Estimated by a model fitted to DFT

cubic CrN(100) on monoclinic Li3TaO4(001)
functional: ML-predicted r2SCAN+rVV10
work per unit area to separate the interface into two free surfaces: 3.03 J/m^2

P63/mmc Cd(0001) on R-3m Ba3As2O8(0001)
functional: ML-predicted r2SCAN+rVV10
remark: this method failed a lab check: work of separation
work per unit area to separate the interface into two free surfaces: 0.49 J/m^2

cubic Al(100) on cubic SrSe(100)
functional: ML-predicted r2SCAN+rVV10
remark: this method failed a lab check: work of separation
work per unit area to separate the interface into two free surfaces: 0.54 J/m^2

orthorhombic TaIrTe4(001) on rhombohedral Ba3Nb2O8(01-12)
functional: ML-predicted r2SCAN+rVV10
remark: this method failed a lab check: work of separation
work per unit area to separate the interface into two free surfaces: 0.36 J/m^2

trigonal MgBe2N2(0001) on cubic BaF2(111)
functional: ML-predicted r2SCAN+rVV10
work per unit area to separate the interface into two free surfaces: 0.47 J/m^2

film of CuAu(101) on ZrC(110)
functional: ML-predicted r2SCAN+rVV10
remark: this method has passed no lab check, and failed one on pairs that react
reversible work per unit area to separate the interface into two free surfaces: 3.49 J/m^2

hexagonal VB2(10-12) on triclinic Nb2Se9(001)
functional: ML-predicted r2SCAN+rVV10
remark: this method failed a lab check: work of separation
work per unit area to separate the interface into two free surfaces: 2.09 J/m^2

rhombohedral Ni3C(10-14) on cubic TbTe(100)
functional: ML-predicted r2SCAN+rVV10
work per unit area to separate the interface into two free surfaces: 2.44 J/m^2

film of La(001) on Al-terminated V2AlC(0001)
functional: ML-predicted r2SCAN+rVV10
remark: this method has passed no lab check, and failed one on pairs that react
reversible work per unit area to separate the interface into two free surfaces: 2.24 J/m^2

P-3m1 ZrTe2(0001) on Pm-3m CsCl(110)
functional: ML-predicted r2SCAN+rVV10
remark: this method failed a lab check: work of separation
work per unit area to separate the interface into two free surfaces: 0.23 J/m^2

monoclinic Nb2Se(100) on trigonal Sm2O2S(0001)
functional: ML-predicted r2SCAN+rVV10
remark: this method failed a lab check: work of separation
work per unit area to separate the interface into two free surfaces: 1.52 J/m^2

tetragonal HfH2(101) on tetragonal ZnAl2Te4(100)
functional: ML-predicted r2SCAN+rVV10
remark: this method failed a lab check: work of separation
work per unit area to separate the interface into two free surfaces: 0.63 J/m^2